# Properties predicted by machine learning for materials that may not exist (not simulated directly)

With ML-r2SCAN+rVV10, we obtain for a-Si0.48Ti0.32Zr0.2O2 (remark: a learned potential made the glass) a Young's modulus of 81 GPa.
Calculations on AlCoB2Te2O12 [Cmm2] with ML-DFT-HSE06 yield a high-frequency dielectric constant of 4.1.
Calculations on a GaP(110) [F-43m]/K2O(111) [Fm-3m] junction with ML-r2SCAN+rVV10 with HSE06 band edges yield a valence band offset ΔEv (positive if lower in K2O) of -0.9 eV.
With ML-r2SCAN, quasi-harmonic to first order, we obtain for the cesium rubidium rhodium fluoride Cs2RbRhF6 [No. 225] a r²SCAN orientation-averaged coefficient of linear thermal expansion at 300 K of 25 ×10⁻⁶ K⁻¹.
With ML-DFT-r2SCAN, we obtain for the potassium fluoride K5F4 [No. 15] a predicted band gap of 0.0 eV.
With ML-r2SCAN with HSE06 band edges, we obtain for a Mg-on-Ba antisite in barium magnesium hafnium nitride BaMg3HfN4 [No. 88] (defect formation energy minimized over growth conditions) (remark: further charges may be stable) an energy of defect formation with the Fermi level at the gap centre of 1.7 eV.
With ML-r2SCAN+rVV10 with HSE06 band edges, we obtain for Al(100) [Fm-3m]/SrTiO3(100) [Pm-3m], fit 4 (remark: this method failed a lab check) an electron injection barrier of 0.2 eV.
Calculations on the sodium titanium oxide Na2Ti4O9 [No. 58] with ML-DFT-HSE06 yield a predicted band gap of 4.7 eV.
Calculations on ZrWAu3 intermetallic [No. 11] with ML-DFT-r2SCAN yield a predicted band gap of 0.0 eV.
With ML-r2SCAN with HSE06's shift, we obtain for amorphous As15Te74Se11 (remark: a learned potential made the glass; this method failed a lab check) a predicted Eg (Tauc) of 0.6 eV.
With ML-DFT-r2SCAN, we obtain for the (111) surface of MnFePd2 [P4/mmm] an electron work function of 4.6 eV.
With an ML model of the study of a defect (r2SCAN, against HSE06's band edges, with one trapped carrier's self-interaction removed), we obtain for interstitial H in Lu2MoO6 [Aea2] (remark: further charges may be stable) a mid-gap defect formation energy in the most favourable chemical-potential limit of -0.1 eV.